Machine-learning estimates, not calculations

{"compound": "beta-Ga2O3", "space_group": "C2/m", "system": "F on O's site next to Y on Ga's site", "method": "ML-estimated hybrid DFT (HSE06)", "complex binding energy (positive means attraction) for Fermi energy at the conduction band edge [eV]": 0.16}
{"compound": "m-ZrO2", "system": "complex formed by Ga substituting for Zr and Re substituting for Zr (GaZr–ReZr)", "method": "ML-estimated hybrid DFT (HSE06)", "remark": "shallow levels aren't counted", "(−1/−2) level relative to the valence band maximum [eV]": 4.88}
{"compound": "α-Al2O3", "system": "complex formed by Ba substituting for Al and a Fe interstitial defect (Ba_Al–Fe_i)", "method": "estimated hybrid DFT (HSE06)", "complex binding energy (positive means attraction) for Ba_Al (q = +1) + Fe_i (q = +3) ⇌ (Ba_Al–Fe_i) (q = +4) [eV]": -0.2}
{"compound": "C", "space_group": "Fd-3m", "system": "complex formed by a substitutional F atom and a C vacancy (FC–VC)", "method": "estimated hybrid DFT (HSE06)", "remark": "shallow levels aren't counted", "(−1/−2) level relative to the valence band maximum [eV]": 5.03}
{"compound": "monoclinic HfO2", "space_group": "P21/c", "system": "Cd on Hf's site next to Ti on Hf's site", "method": "estimated hybrid DFT (HSE06)", "complex binding energy (positive means attraction) for Cd_Hf (q = +1) + Ti_Hf (q = 0) ⇌ (Cd_Hf–Ti_Hf) (q = +1) [eV]": 0.31}
{"compound": "low quartz (SiO2)", "system": "complex formed by N substituting for O and a Cu interstitial defect (N_O–Cu_i)", "method": "ML-estimated hybrid DFT (HSE06)", "remark": "shallow levels aren't counted", "(+2/+1) level relative to the valence band maximum [eV]": 0.73}
{"compound": "GeO2", "space_group": "P3121", "system": "O-vacancy-assisted migration of O-site Br, α-quartz, q = +1", "method": "ML-predicted hybrid DFT (HSE06)", "migration barrier [eV]": 3.68}
{"compound": "ZrSiO4", "space_group": "I41/amd", "system": "B on Zr's site next to Ti on Si's site", "method": "ML-estimated hybrid DFT (HSE06)", "remark": "shallow levels aren't counted", "(0/−1) level relative to the valence band maximum [eV]": 1.08}